Task: estimate the ML-r2SCANh result for Ge2TaO6 in C2/c (remark: without LO-TO splitting).
Answer: maximum zone-center phonon frequency (no LO-TO splitting) 999 cm⁻¹

Q: What does ML-r²SCAN give for RaSrCe2Ge6O18 in R3c (remark: without LO-TO splitting)?
A: The maximum zone-center phonon frequency (no LO-TO splitting) is 854 cm⁻¹.

Q: What does ML-r²SCAN give for Ni2Ge in P63/mmc (remark: without LO-TO splitting)?
A: The maximum zone-center phonon frequency (no LO-TO splitting) is 288 cm⁻¹.

Task: estimate the ML-r2SCAN+rVV10 result for K4CoP2S8 in P-1 (remark: without LO-TO splitting).
Answer: maximum zone-center phonon frequency (no LO-TO splitting) 595 cm⁻¹

Task: estimate the ML-r2SCAN+U result for Mg2CdF6 in P42/mnm (remark: without LO-TO splitting).
Answer: maximum zone-center phonon frequency (no LO-TO splitting) 548 cm⁻¹

Task: estimate the ML-r2SCAN+rVV10 result for Ba3CoS5 in Pnma (remark: without LO-TO splitting).
Answer: maximum zone-center phonon frequency (no LO-TO splitting) 415 cm⁻¹

Q: What does ML-r2SCAN+rVV10 give for K2RbY3Se6 in R-3m (remark: without LO-TO splitting)?
A: The maximum zone-center phonon frequency (no LO-TO splitting) is 215 cm⁻¹.

Task: estimate the ML-HSE result for RbYP4O12 in P21/c (remark: without LO-TO splitting).
Answer: maximum zone-center phonon frequency (no LO-TO splitting) 1355 cm⁻¹

Task: estimate the ML-r²SCAN result for GdYO2(OH)2 in Pm (remark: without LO-TO splitting).
Answer: maximum zone-center phonon frequency (no LO-TO splitting) 3434 cm⁻¹

Q: What does ML-r2SCAN+U give for Sr3V2O8 in Pma2 (remark: without LO-TO splitting)?
A: The maximum zone-center phonon frequency (no LO-TO splitting) is 909 cm⁻¹.

Q: What does ML-r2SCAN+rVV10 give for CaMnGe in P4/nmm (remark: without LO-TO splitting)?
A: The maximum zone-center phonon frequency (no LO-TO splitting) is 240 cm⁻¹.

Q: What does ML-r²SCAN give for BaSiF6 in P21/c (remark: without LO-TO splitting)?
A: The maximum zone-center phonon frequency (no LO-TO splitting) is 764 cm⁻¹.

Task: estimate the ML-r²SCAN result for Zr3SnO8 in P2/c (remark: without LO-TO splitting).
Answer: maximum zone-center phonon frequency (no LO-TO splitting) 755 cm⁻¹

Task: estimate the ML-r²SCAN result for Sc4Ga6Fe3SnSe15 in R-3m (remark: without LO-TO splitting).
Answer: maximum zone-center phonon frequency (no LO-TO splitting) 293 cm⁻¹

Task: estimate the ML-r2SCAN+U result for MnBi2O4 in P42/mbc (remark: without LO-TO splitting).
Answer: maximum zone-center phonon frequency (no LO-TO splitting) 629 cm⁻¹

Task: estimate the ML-r²SCAN result for ordered Be2Si0.5Sn0.5O4 in P3 (remark: without LO-TO splitting).
Answer: maximum zone-center phonon frequency (no LO-TO splitting) 1043 cm⁻¹

Task: estimate the ML-r2SCAN+rVV10 result for PdSe2I6 in P-1 (remark: without LO-TO splitting).
Answer: maximum zone-center phonon frequency (no LO-TO splitting) 229 cm⁻¹

Task: estimate the ML-r²SCAN result for CsRbLa3Cu8B3O18 in P2/c (remark: without LO-TO splitting).
Answer: maximum zone-center phonon frequency (no LO-TO splitting) 1249 cm⁻¹

Q: What does ML-r2SCAN+rVV10 give for Bi2NiO4(TeO3)2 in C2/c (remark: without LO-TO splitting)?
A: The maximum zone-center phonon frequency (no LO-TO splitting) is 780 cm⁻¹.

Q: What does ML-r²SCAN give for CaSi2O5 in I-4m2 (remark: without LO-TO splitting)?
A: The maximum zone-center phonon frequency (no LO-TO splitting) is 1050 cm⁻¹.

Task: estimate the ML-r2SCAN+rVV10 result for Fr2Na7NbAgP5 in P422 (remark: without LO-TO splitting).
Answer: maximum zone-center phonon frequency (no LO-TO splitting) 375 cm⁻¹

Task: estimate the ML-r²SCAN result for YBi2O4Br in P4/mmm (remark: without LO-TO splitting).
Answer: maximum zone-center phonon frequency (no LO-TO splitting) 538 cm⁻¹

Task: estimate the ML-r²SCAN result for RaY2Si3O10 in Cm (remark: without LO-TO splitting).
Answer: maximum zone-center phonon frequency (no LO-TO splitting) 1059 cm⁻¹

Task: estimate the ML-r2SCAN+rVV10 result for Ca2In11Te10Se8 in R32 (remark: without LO-TO splitting).
Answer: maximum zone-center phonon frequency (no LO-TO splitting) 236 cm⁻¹

Task: estimate the ML-r2SCAN+rVV10 result for H11C14Se2N7O6 in P-1 (remark: without LO-TO splitting).
Answer: maximum zone-center phonon frequency (no LO-TO splitting) 3357 cm⁻¹

Task: estimate the ML-r²SCAN result for Ho2ZrTe5 in Pnma (remark: without LO-TO splitting).
Answer: maximum zone-center phonon frequency (no LO-TO splitting) 188 cm⁻¹

Task: estimate the ML-r²SCAN result for Si6Zn13In4 in Im-3m (remark: without LO-TO splitting).
Answer: maximum zone-center phonon frequency (no LO-TO splitting) 331 cm⁻¹

Task: estimate the ML-r2SCAN+rVV10 result for ScSb3Te6 in R-3m (remark: without LO-TO splitting).
Answer: maximum zone-center phonon frequency (no LO-TO splitting) 217 cm⁻¹

Q: What does ML-r²SCAN give for Sr2GeTe4 in Fddd (remark: without LO-TO splitting)?
A: The maximum zone-center phonon frequency (no LO-TO splitting) is 219 cm⁻¹.

Q: What does ML-r2SCAN+U give for CoF3 in C2/c (remark: without LO-TO splitting)?
A: The maximum zone-center phonon frequency (no LO-TO splitting) is 624 cm⁻¹.

Task: estimate the ML-r²SCAN result for Be3As2 in P42/nmc (remark: without LO-TO splitting).
Answer: maximum zone-center phonon frequency (no LO-TO splitting) 587 cm⁻¹

Q: What does ML-r²SCAN give for Ba4Sb2O9 in P21/c (remark: without LO-TO splitting)?
A: The maximum zone-center phonon frequency (no LO-TO splitting) is 723 cm⁻¹.